formula	symmetry	method	estimated band gap [eV]
MgFe3Cr8O16	P-4m2	ML-HSE06	2.73
Fr₂NaGdBr₆	Fm-3m	ML-HSE06	5.25